Calculated results with some random noise added

The 1NN complex of Si at a site normally held by Hf with the O monovacancy in HfZrO4 (space group Pc) (an ordered alloy) was studied in approximate HSE06, where its ε(+2/0) referenced to the valence band edge equals 4.14 eV.
A V_Al vacancy beside Ge substituting for Al in wurtzite AlN was studied in approximate HSE06 (remark: v_Al can rearrange into a lower defect), where its complex binding energy for total charge -1 equals 1.54 eV.
A single C atom replacing O next to Ca substituting for Al in α-Al2O3 was studied in approximate HSE06 (remark: the host may rearrange around C_O–Ca_Al(+2)), where its +2/+1 level, VBM-referenced equals 2.95 eV.
Within approximate HSE06, one P atom in place of a host Ge atom as a nearest neighbour of Sb substituting for Si in SiGe, ordered as zinc blende (the real alloy is random) is found to have a binding energy (positive if they attract) (P_Ge(+1) + Sb_Si(+1) + 2 e⁻ → P_Ge–Sb_Si(0)) of -0.13 eV.
Within approximate HSE06, substitutional Ge on the C sublattice paired with an O atom occupying a C site in diamond is found to have a -1/-2 level relative to the VBM of 4.39 eV.
Within approximate HSE06, the C_N-Ga_i pair in wurtzite GaN (space group P63mc) is found to have a complex binding energy, C_N(-1) + Ga_i(+3) → C_N–Ga_i(+2) of 2.56 eV.
A single N atom replacing O directly beside the N-on-O substitution in monoclinic HfO2 was studied in approximate HSE06, where its binding energy (positive if they attract) (N_O(-1) + N_O(+2) → N_O–N_O(+1)) equals 2.44 eV.
The nearest-neighbour pair of B on the C sublattice and N occupying one C site in 4H-SiC was studied in approximate HSE06, where its thermodynamic +1/0 level above the valence band equals 0.17 eV.
Within approximate HSE06, the 1NN complex of the V_O defect with the Al_Zn substitutional defect in wurtzite ZnO (space group P63mc) is found to have an energy released by the reaction Al_Zn(+1) + v_O(+2) → Al_Zn–v_O(+3) of -0.67 eV.
Within approximate HSE06, Al on Zr's site next to Si on Zr's site in m-ZrO2 is found to have a binding energy (positive if they attract) (Al_Zr(0) + Si_Zr(0) → Al_Zr–Si_Zr(0)) of 1.49 eV.